Neural-network predictions for real and hypothetical materials (not simulated directly):

Calculations on Y2PdGa6 (space group Fm-3m, no. 225) with ML-DFT-r2SCAN yield an ε2 at 633 nm of 29.2.

Calculations on La3Ru2P2O4 (space group I4/mmm, no. 139) with ML-DFT-r2SCAN yield an ε2 at 633 nm of 7.7.

Calculations on La2Ni2GeAs (space group P-6m2, no. 187) with ML-DFT-r2SCAN yield an ε2 at 633 nm of 10.8.

With ML-DFT-r2SCAN, we obtain for Au2In2Al (space group P63/mmc, no. 194) an ε2 at 633 nm of 25.6.

With ML-DFT-r2SCAN, we obtain for Cu2HgSnO4 (space group I-42m) an ε2 at 633 nm of 3.0.

Calculations on ScNiCuNb (space group F-43m, no. 216) with ML-DFT-r2SCAN yield an ε2 at 633 nm of 16.4.

Calculations on ZnGa2Al (space group Cmcm, no. 63) with ML-DFT-r2SCAN yield an ε2 at 633 nm of 33.7.

With ML-DFT-r2SCAN, we obtain for Y3In3BC2 (space group P-1) an ε2 at 633 nm of 18.2.

Calculations on Sr2As3In4Ag (space group P-4m2, no. 115) with ML-DFT-r2SCAN yield an ε2 at 633 nm of 14.4.

With ML-DFT-r2SCAN, we obtain for Sc3Ta12Ti8Cu3Ru4 (space group P1) an ε2 at 633 nm of 24.3.

With ML-DFT-r2SCAN, we obtain for Ti2Fe2Li (space group Immm, no. 71) an ε2 at 633 nm of 23.3.

Calculations on La2Ho4Mg2GaC (space group Amm2, no. 38) with ML-DFT-r2SCAN yield an ε2 at 633 nm of 18.4.

Calculations on Ni2PtSe4 (space group P-1) with ML-DFT-r2SCAN yield an ε2 at 633 nm of 17.2.

Calculations on Zr5Sc2Ga2SbTe3 (space group P4/m, no. 83) with ML-DFT-r2SCAN yield an ε2 at 633 nm of 16.9.

Calculations on Y2Mg3Sc4In3Ag (space group P4/mbm) with ML-DFT-r2SCAN yield an ε2 at 633 nm of 16.5.

Calculations on Sc2Ta2VB6 (space group Cmmm) with ML-DFT-r2SCAN yield an ε2 at 633 nm of 18.0.

Calculations on Zn2Pd4PtAu (space group P-42m) with ML-DFT-r2SCAN yield an ε2 at 633 nm of 19.1.

With ML-DFT-r2SCAN, we obtain for MoRuB (space group Pnma, no. 62) an ε2 at 633 nm of 34.9.

Calculations on Rh7Ni5 (space group Cmmm) with ML-DFT-r2SCAN yield an ε2 at 633 nm of 28.9.

Calculations on Pd5Rh2Sn (space group I4/mmm, no. 139) with ML-DFT-r2SCAN yield an ε2 at 633 nm of 23.2.

With ML-DFT-r2SCAN, we obtain for ScGe2 (space group Cmmm) an ε2 at 633 nm of 20.4.

With ML-DFT-r2SCAN, we obtain for Eu2TiS4 (space group Fd-3m) an ε2 at 633 nm of 1.3.

With ML-DFT-r2SCAN, we obtain for CaZnCuGe2 (space group I-4m2, no. 119) an ε2 at 633 nm of 14.7.

With ML-DFT-r2SCAN, we obtain for La3Ru2Al3 (space group C2/m, no. 12) an ε2 at 633 nm of 20.7.